Estimates for ideal, clean interfaces

Q: What does estimated r2SCAN+rVV10 give for Ir(111) (Fm-3m) on top of Sr2PdO3(001) (Immm) (remark: this method failed a lab check: work of separation)?
A: The work of separation is 1.05 J/m².

Q: What does estimated r2SCAN+rVV10 give for SrAg5(0001) (P6/mmm) on top of CuAu3(111) (Pm-3m)?
A: The work of separation is 2.31 J/m².

Q: What does estimated r2SCAN+rVV10 give for Nb5Se4(110) (I4/m) on top of GaF3(01-12) (R-3c) (remark: this method failed a lab check: work of separation)?
A: The work of separation is 0.62 J/m².

Q: What does estimated r2SCAN+rVV10 give for LaInO3(100) (Pnma) on top of Ag2O(110) (Pn-3m)?
A: The work of separation is 1.26 J/m².

Task: estimate the estimated r2SCAN+rVV10 result for BaAg5(10-10) (P6/mmm) on top of V2C(111) (Pbcn).
Answer: work of separation 2.36 J/m²

Q: What does estimated r2SCAN+rVV10 give for InGaO3(0001) (P63/mmc) on top of C(111) (Fd-3m)?
A: The work of separation is 2.9 J/m².

Task: estimate the estimated r2SCAN+rVV10 result for F-43m GaSb(111)A on P63/mmc Li3P(10-10).
Answer: work of separation 1 J/m²

Q: What does estimated r2SCAN+rVV10 give for WB(001) (I41/amd) on top of Ti2O(0001) (P-3m1)?
A: The work of separation is 5.5 J/m².

Q: What does estimated r2SCAN+rVV10 give for PtTe(0001) (R-3m) on top of Ba2BiSbO6(0001) (R-3) (remark: this method failed a lab check: work of separation)?
A: The work of separation is 0.39 J/m².

Task: estimate the estimated r2SCAN+rVV10 result for TiSi2(111) (Fddd) on top of Hf3Ge2(110) (P4/mbm).
Answer: work of separation 3.51 J/m²

Q: What does estimated r2SCAN+rVV10 give for Ti2AlN(0001) (P63/mmc) on top of Sb2Te(0001) (P-3m1)?
A: The work of separation is 2.19 J/m².

Q: What does estimated r2SCAN+rVV10 give for HfO2(110) (Pca21) on top of BaSnF6(01-12) (R-3)?
A: The work of separation is 1.9 J/m².

Task: estimate the estimated r2SCAN+rVV10 result for Y(0001) on NbC(110) (rock salt structure) (remark: this method has passed no lab check, and failed one on pairs that react).
Answer: work of separation 4.31 J/m²

Q: What does estimated r2SCAN+rVV10 give for TiGa3(001) (I4/mmm) on top of ScGe(111) (Cmcm)?
A: The work of separation is 2.26 J/m².

Q: What does estimated r2SCAN+rVV10 give for R-3m GeSb2Te4(0001) on R-3m Bi2Te3(0001)?
A: The work of separation is 0.32 J/m².

Task: estimate the estimated r2SCAN+rVV10 result for LaCu2(10-11) (P6/mmm) on top of HfSiO4(101) (I41/amd) (remark: this method failed a lab check: work of separation).
Answer: work of separation 2 J/m²

Task: estimate the estimated r2SCAN+rVV10 result for MgAu(110) (Pm-3m) on top of TaN(100) (Fm-3m).
Answer: work of separation 1.69 J/m²

Q: What does estimated r2SCAN+rVV10 give for Ru(10-11) (P63/mmc) on top of Ca3SnO(110) (Pm-3m) (remark: this method failed a lab check: work of separation)?
A: The work of separation is 1.96 J/m².

Q: What does estimated r2SCAN+rVV10 give for Fm-3m VH2(110) on P4132 Ta3Al2C(110)?
A: The work of separation is 3.45 J/m².

Q: What does estimated r2SCAN+rVV10 give for CoGa(111) (Pm-3m) on top of FeNi3(110) (Pm-3m)?
A: The work of separation is 4.74 J/m².

Task: estimate the estimated r2SCAN+rVV10 result for ZrRu(110) (Pm-3m) on top of LaMg(110) (Pm-3m).
Answer: work of separation 2.63 J/m²

Task: estimate the estimated r2SCAN+rVV10 result for TmAu(110) (Pm-3m) on top of Ge2As2Te5(0001) (P-3m1) (remark: this method failed a lab check: work of separation).
Answer: work of separation 1.64 J/m²

Task: estimate the estimated r2SCAN+rVV10 result for TaB2(10-11) (P6/mmm) on top of MgH2(100) (P42/mnm) (remark: this method failed a lab check: work of separation).
Answer: work of separation 1.62 J/m²

Q: What does estimated r2SCAN+rVV10 give for I-42d AgGaSe2(110) on Fm-3m CaSe(100)?
A: The work of separation is 0.51 J/m².